Surrogate-model predictions for real and hypothetical materials:

[ML-r²SCAN+U] Sr2UCu2MoF13 (space group P1): estimated band gap = 0.53 eV
[ML-r²SCAN] Y2ZnInAl (space group P21/m, #11): estimated band gap = 0.00 eV